VMo/amorphous SiO₂
functional: ML-r2SCAN meta-GGA
remark: a learned potential made the glass
unrelaxed W_ad: 2.1 J/m^2

largely disordered Zr₃Cu/amorphous ZrO₂
functional: ML-r2SCAN meta-GGA
remark: a learned potential made the glass
unrelaxed W_ad: 4.3 J/m^2

LaTc/amorphous SiO₂
functional: ML-r2SCAN meta-GGA
remark: a learned potential made the glass
unrelaxed W_ad: 2.0 J/m^2

crystalline Al₃WC₄/amorphous HfSiO₄
functional: ML-r2SCAN meta-GGA
remark: a learned potential made the glass
unrelaxed W_ad: 2.0 J/m^2